ML estimates for known or invented materials (not simulated directly):

| Crystal | Functional | Remark | εs |
|---|---|---|---|
| a-Ge₄₂Si₂₃Sb₁₈Te₁₇ | ML-r²SCAN | a learned potential made the glass | 23.8 |
| amorphous 32B₂O₃–32Al₂O₃–36.1SiO₂ (mol%) | ML-r²SCAN | a learned potential made the glass | 5.01 |
| amorphous 32.3La₂O₃–49.6ZrO₂–15.8Nb₂O₅–2.3Bi₂O₃ (mol%) | ML-r²SCAN | a learned potential made the glass | 24.2 |
| As₂₂Ga₁₃Nb₆₅ amorphous alloy | ML-r²SCAN | a learned potential made the glass | 18.4 |
| amorphous 90HfO₂–10PbO (mol%) | ML-r²SCAN | a learned potential made the glass | 19.8 |
| amorphous 31.2Al₂O₃–36.1SrO–25HfO₂–7.6Sc₂O₃ (mol%) | ML-r²SCAN | a learned potential made the glass | 12.2 |
| amorphous Si52Sc48 oxide | ML-r²SCAN | a learned potential made the glass | 9.4 |
| amorphous Al51Si27Ti22 oxide | ML-r²SCAN | a learned potential made the glass | 9.0 |